These calculated values have been blurred a little, so none is exact

approximate HSE06 predicts that the nearest-neighbour pair of the H_i defect and Zr on the Hf sublattice in polar orthorhombic HfO2 has a binding energy evaluated at the host's own trapped hole's level of 0.04 eV.